Rough figures, taken from calculations and perturbed at random

approximate HSE06 gives a complex of the Ga vacancy and Si substituting for Ga at nearest-neighbour separation in β-Ga2O3 (remark: Si_Ga–v_Ga(+2) can rearrange into a lower defect; the host may rearrange around Si_Ga–v_Ga(+2); the host may rearrange around Si_Ga–v_Ga(+1); Si_Ga–v_Ga can rearrange into a lower defect) a (+2/+1) level measured from the valence band maximum of 0.27 eV.

approximate HSE06 gives a single H interstitial adjacent to the B monovacancy in h-BN a E(0/-1) − E_VBM of 0.85 eV.

approximate HSE06 predicts that a vacant In site in bixbyite In2O3 has a 0/-3 charge-state transition energy above the VBM of 1.92 eV.

approximate HSE06 gives Hf at a site normally held by Si with the N_O substitutional defect as its nearest neighbour in α-quartz SiO2 (remark: the host may rearrange around Hf_Si–N_O(+4); Hf_Si–N_O(+4) may not be converged; Hf_Si–N_O(+3) may not be converged) a ε(+4/+3) − E_V of 0.52 eV.

approximate HSE06 predicts that a complex of the Ga_Si substitutional defect and substitutional S on the Si site at nearest-neighbour separation in Si-I has a (+1/0) level measured from the valence band maximum of 0.98 eV.

approximate HSE06 predicts that Cl at a S site next to a V_S vacancy in zinc-blende ZnS has a E(+3/+1) − E_VBM of 0.92 eV.

approximate HSE06 gives an O_i interstitial in crystalline InGaZnO4, with Ga and Zn ordered in rows a transition level above valence band (0/-2) of 2.91 eV.

approximate HSE06 predicts that the S_N-V_Al pair in wurtzite AlN (remark: S_N–v_Al can rearrange into a lower defect) has a transition level above valence band (+1/0) of 1.54 eV.